Compound, Space group, Case, Method, Remark, Result
ThCeN2, R-3m, (10-14) surface, an ML model of the study of adsorption in HSE06+D4 (starting from r²SCAN's structures), -, adsorption energy of S by HSE06+D4 -2.57 eV
Cu, Fm-3m, dilute Al solute, ML-r2SCAN meta-GGA, -, heat of solution from its element -0.76 eV
"P-4m2 InGaAs2(001) [zincblende (100)] on P21/m HfSe3(001), fit 2", -, -, ML-r²SCAN+rVV10 with HSE06 band edges, -, valence offset (film less substrate) 0.78 eV
AlCsSe2, "I-42d, tetragonal", "Cs vacancy hopping, ion charge: 1, path: the easiest", ML-HSE06 on a learned potential's paths, -, migration barrier 0.38 eV
Ba3P2O8, "C2/c, monoclinic", -, "ML-r²SCAN, quasi-harmonic to first order", -, mean linear thermal expansion at 300 K by r2SCAN 14.5 10⁻⁶/K
hexagonal NbSe2 (0001) deposited on GaSe (0001) (P6_3/mmc), -, -, ML-r²SCAN+rVV10 with HSE06 band edges, this method failed a lab check, electron barrier 1.77 eV
BiMnSrF, "P4/nmm, tetragonal", 300 K, ML-r²SCAN+rVV10, -, isotopically pure lattice thermal conductivity 3.6 W/(m K)
ZnCo4Ti3, "Cm, monoclinic", -, ML-r2SCAN meta-GGA, -, shear modulus 79 GPa
Hf3In2Cu2Se8, "C2/m, monoclinic", "Cr atom occupying a Cu lattice site, growth conditions most conducive to defect formation", ML-r²SCAN+rVV10 with HSE06 band edges, further charges may be stable, formation energy with Fermi level in mid gap 1.10 eV
ordered Hf0.5Zr3.5NO3(301), "I4/mcm, tetragonal", -, ML-r2SCAN meta-GGA, -, adsorption energy of H by r2SCAN -1.06 eV
LiFeSnO4, Pm, -, ML-r²SCAN+U, -, shear modulus 68 GPa
bilayer of PtPS3, -, -, ML-r²SCAN+rVV10, this method failed a lab check, work of separation 0.280 J/m²
ZnxCd1−xSe (x = 0.4375)/InxAl1−xAs (x = 0.3125) interface (substrate: GaAs(110)), -, -, ML-HSE06 + spin-orbit coupling, this method failed a lab check, hole barrier from the first layer into the second -0.57 eV
MoMgCa2O6, "Pm, monoclinic", 300 K, ML-r2SCAN meta-GGA, -, isotopically pure lattice thermal conductivity 3.9 W/(m K)
InHfY2N, "Imma, orthorhombic", -, ML-r²SCAN+rVV10, -, estimated band gap 0.00 eV
Ga3CuSb2Te2, "P-4m2, tetragonal", Si atom occupying a Ga lattice site, ML-DD-RSH-CAM, further charges may be stable, transition level above valence band (+1/0) 0.92 eV
Mo (111) contact to InSe monolayer, -, -, ML-r²SCAN+rVV10 with HSE06 band edges, this method failed a lab check, electron barrier 1.00 eV
Ti3H12Ga2N2Se7, "P2_1, monoclinic", -, ML-r²SCAN+rVV10, -, mean electron mass 6.4 m_e
amorphous SiO2/HfO2 gate stack with 50% Sn–50% Yb oxide dipole layer, -, -, ML-r2SCAN meta-GGA, a learned potential made the glass; this method failed a lab check; the HfO2 is largely crystalline, threshold shift -0.111 V
CH4MgN6O4, P-1, -, ML-r²SCAN+rVV10, -, hole mass 8.8 m_e
crystalline Ti3MoN4/HfO2 interface, -, -, ML-r2SCAN meta-GGA, a learned potential made the glass; this method failed a lab check, effective work function 3.76 eV
dizirconium carbide(11-20), "P6_3mc, hexagonal", -, ML-r2SCAN meta-GGA, -, surface energy 2.10 J/m2
amorphous As25Se61Te14, -, -, ML-r²SCAN+rVV10, a learned potential made the glass, Young's modulus 14.9 GPa
Al0.5625Ga0.4375As0.75P0.25/AlxGa1−xAs (x = 0.1875) interface (substrate: GaAs(001)), -, -, ML-HSE06 + spin-orbit coupling, this method failed a lab check, hole barrier from the first layer into the second -0.30 eV